Crystal, Symmetry, Functional, Spin polarisation of current [%]
WV2Ti3Ta3, "P2_1/c, no. 14", ML-DFT (r2SCAN), 3